# Predictions of a model fitted to DFT for real and hypothetical materials

When amorphous Ta52Ti28Te20 oxide is calculated with ML-r2SCAN with HSE06's shift (remark: a learned potential made the glass; this method failed a lab check), the estimated Tauc gap is 4.10 eV.